Approximate values: calculated results with some random noise added.

The shift of the electron barrier obtained with approximate r²SCAN (VASP, relaxed) for interstitial B in the amorphous film of an a-Ti$_{0.50}$(Si,Ge)0.50/Si$_{0.5}$Ge$_{0.5}$ contact (site 2, 3 Ti, 2 Ge and 4 Si neighbors, sample 16) is -0.12 eV.
What does approximate HSE06+SOC give for the shift of the electron barrier of S for Ge in plane 4 (site 4, with 3 Ge and 1 Si as neighbours) at a contact of amorphous Ti0.50(Si,Ge)0.50 on Si0.5Ge0.5, sample 2? about -0.3 eV.
The entry for the In_Si defect coordinated to 1 Ti and 4 Si at site 4 in plane 2 of Si/a-Ti$_{0.50}$Si$_{0.50}$ junction sample 19 records the approximate HSE06+SOC shift of the electron barrier as about 0.26 eV.
For S_Si in the film at the a-Ti$_{0.50}$Si$_{0.50}$/Si interface (wide sample 8, site 3, coordination: 6 Ti, 1 Si), the approximate r²SCAN (VASP, relaxed) shift of the electron barrier is 0.1 eV.
According to approximate r²SCAN (VASP, relaxed, spin orbit: False), the shift of the electron barrier for tin incorporated in the film on the silicon site surrounded by 8 titanium and 1 silicon atoms (site 8) in sample 2 of silicon contacted with amorphous Ti$_{0.62}$Si$_{0.38}$ equals 0.0 eV.
Using approximate HSE06+SOC, we find that the shift of the electron barrier for tin incorporated in the film on the silicon site surrounded by 6 titanium and 2 silicon atoms (site 1) in sample 11 of silicon contacted with amorphous Ti$_{0.50}$Si$_{0.50}$ is about 0.1 eV.
The approximate r²SCAN (VASP, relaxed, spin orbit: False) prediction for the shift of the electron barrier of In substituting for Si in plane 2 (site 1, 4 Si neighbors) at the a-Ti$_{0.50}$Si$_{0.50}$/Si interface, sample 4 is 0.2 eV.
With exchange and correlation described by approximate r²SCAN (VASP, relaxed), the shift of the electron barrier for boron incorporated in the film on the silicon site surrounded by 6 titanium and 2 silicon atoms (site 9) in sample 8 of silicon contacted with amorphous Ti$_{0.50}$Si$_{0.50}$ is about 0.2 eV.
Next is the As_Si defect coordinated to 1 Co and 4 Si at site 2 in plane 2 of Si/a-Co$_{0.50}$Si$_{0.50}$ junction sample 1, where approximate r²SCAN (Ansatz, on VASP's structure, cells: 2) puts the shift of the electron barrier at -0.12 eV.
Next is the In_Si defect coordinated to 1 Mo and 2 Si at site 4 in plane 2 of Si/a-Mo$_{0.33}$Si$_{0.67}$ junction sample 1, where approximate r²SCAN (VASP, relaxed, spin orbit: False) puts the shift of the electron barrier at 0.00 eV.
Going by approximate HSE06+SOC, the shift of the electron barrier for Sn substituting for Si in plane 2 (site 1, 4 Si neighbors) at the a-Co$_{0.50}$Si$_{0.50}$/Si interface, sample 4 should be 0.11 eV.
Approximate HSE06+SOC puts the shift of the electron barrier for Ga substituting for Si in plane 3 (site 1, 4 Si neighbors) at the a-Ti$_{0.50}$Si$_{0.50}$/Si interface, sample 2 at 0.37 eV.
For the Sb-doped a-Ti$_{0.50}$(Si,Ge)0.50/Si$_{0.5}$Ge$_{0.5}$ interface (sample 12, dopant on Si site 6 of the film, next to 4 Ti, 1 Ge and 1 Si), approximate r²SCAN (VASP, relaxed) gives the shift of the electron barrier as 0.1 eV.
Checked the approximate r²SCAN (VASP, relaxed) shift of the electron barrier for sample 10 of the interface between amorphous Ti$_{0.50}$(Si,Ge)0.50 and the underlying Si$_{0.5}$Ge$_{0.5}$ with P-for-Ge substitution in the film (site 11, adjacent to 6 Ti and 2 Si) and got about -0.01 eV.
Checked the approximate r²SCAN (VASP, relaxed) shift of the electron barrier for Sb substituting for Si in plane 4 (site 3, 4 Si neighbors) at the a-Ti$_{0.50}$Si$_{0.50}$/Si interface, sample 7 and got -0.51 eV.
The shift of the electron barrier for P substituting for Si in plane 5 (site 1, 4 Si neighbors) at the a-Co$_{0.50}$Si$_{0.50}$/Si interface, sample 1, according to approximate HSE06 (Ansatz, unrelaxed), is about -0.94 eV.
For a system consisting of Sb_Ge in plane 2 of a-Ti$_{0.50}$(Si,Ge)0.50/Si$_{0.5}$Ge$_{0.5}$ contact sample 15 (site 4, neighbours: 4 Ge), the approximate r²SCAN (VASP, relaxed, spin orbit: False) shift of the electron barrier is about -0.72 eV.
Note on S for Ge in plane 1 (site 4, with 2 Ti, 2 Ge and 1 Si as neighbours) at a contact of amorphous Ti0.33(Si,Ge)0.67 on Si0.5Ge0.5, sample 2: shift of the electron barrier with approximate r²SCAN (VASP, relaxed) is -0.29 eV.
